Rough figures, taken from calculations and perturbed at random

Within approximate HSE06, Ca on the Zr site next to N replacing an O atom in monoclinic ZrO2 (remark: Ca_Zr–N_O(-1) has rearranged away from the named sites; the host may rearrange around Ca_Zr–N_O(-1)) is found to have a thermodynamic charge transition level (-1/-3) from the valence band of 1.99 eV. Within approximate HSE06, Al on Ga's site next to interstitial O in β-Ga2O3 is found to have a transition level above valence band (+1/0) of 2.06 eV. Al on Ga's site next to interstitial N in wurtzite GaN (space group P63mc) was studied in approximate HSE06, where its +3/+2 charge-state transition energy above the VBM equals 0.02 eV. Within approximate HSE06, substitutional Al on the Si sublattice next to Cl at a C site in 4H-SiC is found to have a transition level above valence band (-1/-2) of 2.74 eV. Te on As's site next to a vacancy of Ga in zinc-blende GaAs was studied in approximate HSE06, where its 0/-1 level relative to the VBM equals 0.06 eV. Within approximate HSE06, the nearest-neighbour configuration of the C-on-Si substitution and interstitial K in α-quartz SiO2 is found to have a ε(+2/+1) − E_V of 0.1 eV. Si on B's site next to a vacancy of N in bulk hexagonal BN was studied in approximate HSE06 (remark: Si_B–v_N(0) has rearranged away from the named sites), where its 0/-1 ionization level above the VBM equals 4.51 eV. A complex of a vacant Hf site and the O vacancy in m-HfO2 was studied in approximate HSE06 (remark: v_Hf–v_O(-4) may not be converged; v_Hf–v_O(-5) may not be converged; at or just beyond a band edge in HSE06), where its transition level above valence band (-4/-5) equals 5.58 eV. Within approximate HSE06, the 1NN complex of a single Si atom replacing As with a single B vacancy in cubic BAs (space group F-43m) (remark: at or just beyond a band edge in HSE06) is found to have a (+1/0) level measured from the valence band maximum of -0.26 eV. Within approximate HSE06, the Mg_Sc-Si_Sc complex in cubic Sc2O3 (space group Ia-3) is found to have a transition level for 0/-2 relative to the VBM of 4.8 eV. The Ca_Al-Ge_Al pair in wurtzite AlN was studied in approximate HSE06, where its +1/0 ionization level above the VBM equals 0.96 eV. Al on C's site next to As on C's site in diamond was studied in approximate HSE06 (remark: at or just beyond a band edge in HSE06), where its thermodynamic charge transition level (0/-2) from the valence band equals 5.22 eV. The Y_La-Zr_La complex in hexagonal La2O3 was studied in approximate HSE06, where its +1/-1 ionization level above the VBM equals 4.98 eV. Si on the N site next to a V_N vacancy in beta-Si3N4 (space group P63/m) was studied in approximate HSE06, where its +3/+2 ionization level above the VBM equals 0.56 eV. Within approximate HSE06, W on Hf's site in HfZrO4 (space group Pc) (an ordered alloy) is found to have an energy of the 0/-1 transition above the valence band top of 5.03 eV. Within approximate HSE06, carbon at an aluminum site in alpha-Al2O3 is found to have a +1/0 level, VBM-referenced of 4.84 eV. A complex of substitutional Ga on the Ge site and Ga on the Ge sublattice at nearest-neighbour separation in rutile GeO2 was studied in approximate HSE06, where its thermodynamic 0/-1 level above the valence band equals -0.1 eV. Within approximate HSE06, zirconium in place of one yttrium atom in cubic Y2O3 is found to have a 0/-1 level, VBM-referenced of 5.35 eV. F on O's site next to a vacancy of Ti in rutile TiO2 (space group P42/mnm) was studied in approximate HSE06 (remark: sensitive to the host's soft mode; the host may rearrange around F_O–v_Ti(+1); F_O–v_Ti can rearrange into a lower defect), where its thermodynamic charge transition level (+1/-3) from the valence band equals 0.83 eV. The As_Te-P_Te pair in zinc-blende CdTe was studied in approximate HSE06 (remark: a lower state of As_Te–P_Te(+1) may be missing), where its transition level above valence band (+2/+1) equals 0.3 eV. Fluorine at an oxygen site beside carbon on the oxygen site in cubic In2O3 was studied in approximate HSE06, where its transition level above valence band (+3/+1) equals 2.14 eV.